Machine-learning estimates, not calculations

{"formula": "Fd-3m LaPt2 (100) covered by Pm-3m Sr3SnO (100)", "xc": "estimated r²SCAN+rVV10", "work of separation [J/m²]": 1.7}
{"formula": "Pm-3m FeNi3(100) on Fd-3m PrMg2(110)", "xc": "estimated r²SCAN+rVV10", "work of separation [J/m²]": 3.36}
{"formula": "P6/mmm AlB2(0001) on F-43m ZnS(111)B", "xc": "estimated r²SCAN+rVV10", "remark": "this method failed a lab check: work of separation", "work of separation [J/m²]": 0.78}
{"formula": "F-43m InP (110) covered by P213 PdGa (110)", "xc": "estimated r²SCAN+rVV10", "remark": "this method failed a lab check: work of separation", "work of separation [J/m²]": 1.68}